Machine-learning estimates, not calculations

Task: estimate the surrogate r²SCAN+rVV10 result for Ta5B6(010) [Cmmm] deposited on Y2Si2O7(110) [C2/m] (remark: this method failed a lab check: work of separation).
Answer: work of separation 1.49 J/m²

Q: What does surrogate r²SCAN+rVV10 give for Dy(0001) [P63/mmc] deposited on Pt2Te3(0001) [R-3m]?
A: The work of separation is 2.13 J/m².